Calculated results with some random noise added

formula & system & functional & binding energy at E_F = mid-gap [eV] \\
\hline
polar orthorhombic HfO2 & Sr on Hf's site next to interstitial H & approximate HSE06 & 0.79 \\